Learned estimates of DFT results (not first-principles results):

Calculations on HBaPt2F11 in I4/m with ML-DFT-r2SCAN (remark: without LO-TO splitting) yield a top optical phonon of 1760 cm-1. Calculations on Hg3TeSe2 in Immm, #71 with ML-r2SCAN+rVV10 (remark: without LO-TO splitting) yield a top optical phonon of 140 cm-1. With ML-r2SCAN+U, we obtain for CaHo2O4 in Cmcm, #63 (remark: without LO-TO splitting) a top optical phonon of 619 cm-1. With ML-DFT-r2SCAN, we obtain for AcY3MgSi6 in I4_1/amd, #141 (remark: without LO-TO splitting) a top optical phonon of 430 cm-1. Calculations on Ba2Cr4Co2AgC2 in Cm, #8 with ML-DFT-r2SCAN (remark: without LO-TO splitting) yield a top optical phonon of 659 cm-1. Calculations on AgLiSn2Br3Cl3 in R3, #146 with ML-r2SCAN+rVV10 (remark: without LO-TO splitting) yield a top optical phonon of 295 cm-1. Calculations on Ga2GeCl8 in C2/m, #12 with ML-r2SCAN+rVV10 (remark: without LO-TO splitting) yield a top optical phonon of 397 cm-1. With ML-DFT-r2SCAN, we obtain for ZrNb4Fe2Cu2 in C2/m (remark: without LO-TO splitting) a top optical phonon of 285 cm-1. Calculations on KIO4 in I4_1/a, #88 with ML-DFT-r2SCAN (remark: without LO-TO splitting) yield a top optical phonon of 862 cm-1. Calculations on LaTlH6 in P-1, #2 with ML-r2SCAN+U (remark: without LO-TO splitting) yield a top optical phonon of 1797 cm-1. Calculations on BaAg2PbO4 in Pnma, #62 with ML-DFT-r2SCAN (remark: without LO-TO splitting) yield a top optical phonon of 558 cm-1. Calculations on BaNb2O4 in Cmm2 with ML-DFT-r2SCAN (remark: without LO-TO splitting) yield a top optical phonon of 688 cm-1. With ML-r2SCAN+rVV10, we obtain for Sr10Sb3P3F2 in I4/mcm, #140 (remark: without LO-TO splitting) a top optical phonon of 323 cm-1. With ML-DFT-r2SCAN, we obtain for LiTaW2ON4 in P-6c2, #188 (remark: without LO-TO splitting) a top optical phonon of 805 cm-1. With ML-DFT-r2SCAN, we obtain for RaIn4SnTe8S in P-1, #2 (remark: without LO-TO splitting) a top optical phonon of 289 cm-1. Calculations on Sr9Sn3Te8Se4 in Pmmm, #47 with ML-r2SCAN+rVV10 (remark: without LO-TO splitting) yield a top optical phonon of 172 cm-1.